Estimated by a model fitted to DFT

Crystal; Space group; System; Functional; Remark; Result
monoclinic HfO2; -; As-Y pair (As(O)–Y(Hf)); ML-DFT-HSE06; shallow levels aren't counted; (+1/+2) thermodynamic transition level above the valence band edge 2.34 eV
α-Al2O3; R-3c; C-Li pair (C(Al)–Li(Al)); surrogate DFT-HSE06; -; binding energy (positive = bound) for C(Al)[-3] + Li(Al)[-2] -> (C(Al)–Li(Al))[-5] -1.63 eV
monoclinic ZrO2; -; P-Ta pair (P(Zr)–Ta(Zr)); surrogate DFT-HSE06; -; binding energy (positive = bound) for Fermi level at the conduction band minimum 0.34 eV
gallium nitride GaN; -; La-Te pair (La(Ga)–Te(N)); surrogate DFT-HSE06; -; binding energy (positive = bound) for La(Ga)[+1] + Te(N)[+2] -> (La(Ga)–Te(N))[+3] 0.41 eV